Estimated by a model fitted to DFT

P6/mmm TaB2(10-11) on I4/mmm BaO2(001) by ML-estimated r²SCAN+rVV10 (remark: this method failed a lab check: work of separation) → work of separation 0.74 J/m²